Approximate values from a learned model for possibly hypothetical materials.

* PdRe2O8 (P-3): ML-DFT-HSE06 predicted bandgap energy 3.34 eV
* monoclinic Sr2AlGeAs (#11): ML-HSE06+D3 predicted bandgap energy 0.53 eV
* Ba2NiSO6 (P63mc): ML-DFT-HSE06 predicted bandgap energy 4.61 eV
* orthorhombic CdTh5Se4 (#63): ML-GW (G0W0@HSE06) predicted bandgap energy 0.05 eV
* orthorhombic NaLiAl2Te4 (#69): ML-DD-RSH-CAM with spin-orbit coupling predicted bandgap energy 2.54 eV
* triclinic C12H14CdI2N2 (#2): ML-DFT-HSE06 predicted bandgap energy 3.59 eV
* monoclinic Rb3GdMgHfO6 (#5): ML-DFT-HSE06 predicted bandgap energy 5.08 eV
* orthorhombic AgIn4Se7 (#31): ML-DFT-HSE06 predicted bandgap energy 0.03 eV
* monoclinic Rb2Cu4Ta2TeSe7 (#6): ML-DFT-HSE06 predicted bandgap energy 2.35 eV
* triclinic Cu6(AlO4)(AlO3) (#2): an ML model of an optimally tuned hybrid predicted bandgap energy 1.61 eV
* Zr4Se3S5 (R3m): ML-GW (G0W0@r2SCAN) predicted bandgap energy 1.47 eV
* rhombohedral Cs4Fe3AuZn3H18 (#146): ML-DFT-HSE06 predicted bandgap energy 2.27 eV
* tetragonal Ba2LaMn4O9 (#119): ML-DFT-HSE06 predicted bandgap energy 0.76 eV
* rhombohedral CoTlGa2(BO3)4 (#148): ML-DFT-HSE06 predicted bandgap energy 3.69 eV
* triclinic Ge17H13ClN4Te (#2): ML-DFT-HSE06 predicted bandgap energy 1.62 eV
* trigonal AlSe2 (#164): ML-DFT-HSE06 predicted bandgap energy 0.00 eV